# Neural-network predictions for materials that may not exist (not first-principles results)

We ran ML-r2SCAN on barium thioaluminate (BaAl2S4) [Cccm] and found that its estimated lowest direct bandgap is 4.34 eV.

We ran ML-r2SCAN+rVV10 on the (001) surface of RbBaBr3 [Pnma] (from the bulk band edges) and found that its E_vac − E_CBM is 1.41 eV.

We ran ML-HSE06 on Ni on Ga's site in Ag2GaAlSe4 [I-4] (remark: further charges may be stable) and found that its Ec − ε(0/-) is 1.40 eV.

We ran ML-r2SCAN on LiBaLuS3 [C2/m] (at 300 K) and found that its heat-carrier mean free path (median) is 35.4 nm.

We ran ML-r2SCAN on HfMn2Nb7Cu10Ni12 [P1] and found that its energy of cohesion is 4.91 eV/atom.

We ran ML-r2SCAN on SrNiMg [C2/m] and found that its Im ε_inter at ħω = 0.5 eV is 63.

We ran ML-r2SCAN on NbInFeSi [P4/mmm] and found that its lowest bare plasma energy over all polarisations is 2.24 eV.

We ran ML-r2SCAN on Ba2Sc12In5 [R-3m] and found that its lowest plasmon excitation energy is 11.7 eV.

We ran ML-r2SCAN with spin–orbit coupling on BaGeIrO6 [P312] and found that its conduction-electron spin splitting is 41.3 meV.

When TaSeN [C2/m] is calculated with ML-r2SCAN, the vibrational Helmholtz free energy at 298 K is 10 meV/atom.

We ran ML-r2SCAN on Ba2SnO2S2 [I4/mmm] and found that its single-crystal elastic constant C66 is 70.9 GPa.

We ran ML-r2SCAN on La3ZnO [Pm-3m] and found that its incompressibility K is 68 GPa.